ML-r²SCAN predicts that Zr2PtSb3 [P-4m2] has a ρλ product along the least favorable axis of 59 ×10⁻¹⁶ Ω m².
ML-r²SCAN gives ZrNbC2 [R-3m] a ρλ product along the least favorable axis of 11 ×10⁻¹⁶ Ω m².
ML-r²SCAN predicts that LaRh5As2 [Immm] has a ρλ product along the least favorable axis of 21 ×10⁻¹⁶ Ω m².
ML-r²SCAN gives LaSr3 [R-3m] a ρλ product along the least favorable axis of 65 ×10⁻¹⁶ Ω m².
ML-r²SCAN predicts that Y6Au5Sb [Immm] has a ρλ product along the least favorable axis of 26 ×10⁻¹⁶ Ω m².
ML-r2SCAN+rVV10 gives Ba2BSnS5 [Cmc21] a ρλ product along the least favorable axis of 284 ×10⁻¹⁶ Ω m².
ML-r²SCAN gives NbPdAuAl [P4mm] a ρλ product along the least favorable axis of 14 ×10⁻¹⁶ Ω m².
ML-r²SCAN predicts that Zr2AlGe3 [Amm2] has a ρλ product along the least favorable axis of 44 ×10⁻¹⁶ Ω m².
ML-r²SCAN predicts that Hf2Nb3Te2 [C2/m] has a ρλ product along the least favorable axis of 36 ×10⁻¹⁶ Ω m².
ML-r²SCAN gives LaRh2Bi2 [C2/m] a ρλ product along the least favorable axis of 27 ×10⁻¹⁶ Ω m².
ML-r²SCAN gives MgAg3Au2 [R32] a ρλ product along the least favorable axis of 12 ×10⁻¹⁶ Ω m².
ML-r²SCAN gives BaRh2GaP [I4mm] a ρλ product along the least favorable axis of 38 ×10⁻¹⁶ Ω m².
ML-r²SCAN predicts that Fe2Cu2Zn [Cmmm] has a ρλ product along the least favorable axis of 12 ×10⁻¹⁶ Ω m².
ML-r²SCAN predicts that Sr6Ti6Sn3Bi8Pt [R3c] has a ρλ product along the least favorable axis of 227 ×10⁻¹⁶ Ω m².
ML-r²SCAN gives LaNi2As2 [Imm2] a ρλ product along the least favorable axis of 20 ×10⁻¹⁶ Ω m².
ML-r²SCAN gives Bi3Li [P42/mnm] a ρλ product along the least favorable axis of 24 ×10⁻¹⁶ Ω m².